Output of a DFT surrogate for known or invented materials (not first-principles results):

When monoclinic Ag3Be2RhO6 (C2/m, monoclinic) is calculated with ML-HSE06, the estimated band gap is 0.18 eV.

When CuZn2F8 (P4/m) is calculated with ML-HSE06, the estimated band gap is 0.84 eV.

When orthorhombic Ca2MgZr6O14 (Cmcm, orthorhombic) is calculated with ML-DD-RSH-CAM with spin-orbit coupling, the estimated band gap is 1.58 eV.

When monoclinic C4H2F2N4O2 (C2/c, monoclinic) is calculated with ML-HSE06, the estimated band gap is 4.19 eV.

We ran ML-HSE06 on orthorhombic KPrMo2O8 (Pbcn, orthorhombic) (remark: 4f levels left out) and found that its estimated band gap is 5.19 eV.

We ran ML-DD-r2SCANH with spin-orbit coupling on triclinic ordered Sr0.125Ca0.875InS2F (P1, triclinic) and found that its estimated band gap is 3.50 eV.

We ran ML-HSE06 on monoclinic NiS2P4 (P21/m, monoclinic) and found that its estimated band gap is 1.16 eV.

We ran ML-HSE06 on monoclinic Ge14H15NOP (P21, monoclinic) and found that its estimated band gap is 1.76 eV.

When orthorhombic YAl3O3F6 (Cmce, orthorhombic) is calculated with ML-GW (G0W0@r2SCAN), the estimated band gap is 9.27 eV.

We ran ML-HSE06 on LiHfGeTaO6 (R3m) and found that its estimated band gap is 3.83 eV.

We ran ML-HSE06 on K2Sc2NpS4 (C2/m) and found that its estimated band gap is 0.00 eV.

When rhombohedral PaWO4 (R-3m, rhombohedral) is calculated with ML-HSE06, the estimated band gap is 1.23 eV.

We ran ML-HSE06 on orthorhombic BaSrTa2O7 (Immm, orthorhombic) and found that its estimated band gap is 3.76 eV.

We ran ML-HSE06 on tetragonal PdSbTe4 (I4mm, tetragonal) and found that its estimated band gap is 0.00 eV.

When orthorhombic BaZnP (Cmcm, orthorhombic) is calculated with ML-HSE06, the estimated band gap is 0.00 eV.

We ran ML-HSE06 on monoclinic AgTiTe2 (P21/m, monoclinic) and found that its estimated band gap is 0.64 eV.

We ran ML-HSE06 on monoclinic YTaS4 (P21/c, monoclinic) and found that its estimated band gap is 1.40 eV.

We ran ML-HSE06 on trigonal Sr3NbMoRuO9 (P-3m1, trigonal) and found that its estimated band gap is 0.79 eV.

When rhombohedral Ra2CaWO6 (R-3m, rhombohedral) is calculated with ML-HSE06, the estimated band gap is 4.25 eV.

We ran ML-HSE06 on monoclinic (Nb2)(Nb2O4) (P21/c, monoclinic) and found that its estimated band gap is 0.00 eV.

When monoclinic Li8Ca6Ru3O14 (P21/c, monoclinic) is calculated with ML-HSE06, the estimated band gap is 1.53 eV.

When TiGa4Si2 (Pnnm) is calculated with ML-HSE06, the estimated band gap is 0.00 eV.

We ran ML-HSE06 on Rb2V3MoF12 (C2/m) and found that its estimated band gap is 0.04 eV.

When triclinic Zr5In3Fe2F32 (P-1, triclinic) is calculated with ML-HSE06, the estimated band gap is 2.14 eV.

We ran ML-HSE06 on SnGa2(As2O7)2 (P-1) and found that its estimated band gap is 4.17 eV.

When monoclinic Rb2CuZrTe2Se2 (Cc, monoclinic) is calculated with ML-HSE06, the estimated band gap is 0.06 eV.

We ran ML-HSE06 on rhombohedral Na7SbO6 (R3, rhombohedral) and found that its estimated band gap is 3.45 eV.

We ran ML-HSE06 on monoclinic ordered Ba0.25Sr1.75LiAsO (P2/m, monoclinic) and found that its estimated band gap is 1.83 eV.

When Y5BiTe5 (C2/m) is calculated with ML-HSE06, the estimated band gap is 0.00 eV.

When triclinic YFe12B4Mo6O39 (P-1, triclinic) is calculated with ML-HSE06, the estimated band gap is 1.02 eV.

We ran ML-HSE06 on rhombohedral Sc3GaSiWO10 (R-3, rhombohedral) and found that its estimated band gap is 1.77 eV.

We ran ML-HSE06 on monoclinic ordered Na0.5Li0.5YTe2 (P2/m, monoclinic) and found that its estimated band gap is 1.60 eV.